Approximate values from a learned model for possibly hypothetical materials (not first-principles results).

Ba3GeC2S6 (P1) by ML-r2SCAN => specific heat at constant volume at 298 K 0.37 kJ/(kg K)
AgCd$_2$AlTe$_4$ (I$\bar{4}$) by ML-r2SCAN => specific heat at constant volume at 298 K 0.22 kJ/(kg K)
K$_3$Nd$_4$InTe$_8$ (R$\bar{3}$m) by ML-r2SCAN+rVV10 => specific heat at constant volume at 298 K 0.21 kJ/(kg K)
Ta$_4$B$_3$ (Cm) by ML-r2SCAN => specific heat at constant volume at 298 K 0.18 kJ/(kg K)
C$_{14}$H$_{12}$N$_2$O$_4$SZn (P$\bar{1}$) by ML-r2SCAN => specific heat at constant volume at 298 K 0.90 kJ/(kg K)
ordered YAgSe$_{1.5}$S$_{0.5}$ (Cm) by ML-r2SCAN => specific heat at constant volume at 298 K 0.29 kJ/(kg K)
Li4SeO5 (C2/c) by ML-r2SCAN => specific heat at constant volume at 298 K 0.92 kJ/(kg K)
Ba3MnZn3P2Se11 (C2/c) by ML-r2SCAN => specific heat at constant volume at 298 K 0.30 kJ/(kg K)
Sm$_2$SnO$_5$ (Pnma) by ML-r2SCAN => specific heat at constant volume at 298 K 0.32 kJ/(kg K)
Fe$_2$ScSbS$_5$ (C2/m) by ML-r2SCAN+rVV10 => specific heat at constant volume at 298 K 0.46 kJ/(kg K)
KSbP$_2$S$_6$ (P2$_1$) by ML-r2SCAN+rVV10 => specific heat at constant volume at 298 K 0.52 kJ/(kg K)
ordered SrSe$_{0.75}$S$_{0.25}$ (R$\bar{3}$m) by ML-r2SCAN+rVV10 => specific heat at constant volume at 298 K 0.31 kJ/(kg K)
MnNi$_4$Os$_2$ (P$\bar{6}$m2) by ML-r2SCAN => specific heat at constant volume at 298 K 0.24 kJ/(kg K)
SrAg$_2$GeSe$_2$S$_2$ (C2) by ML-r2SCAN => specific heat at constant volume at 298 K 0.32 kJ/(kg K)
Ga$_3$O$_3$As (R$\bar{3}$m) by ML-r2SCAN => specific heat at constant volume at 298 K 0.43 kJ/(kg K)
WNi$_3$P$_4$ (P2$_1$/c) by ML-r2SCAN => specific heat at constant volume at 298 K 0.36 kJ/(kg K)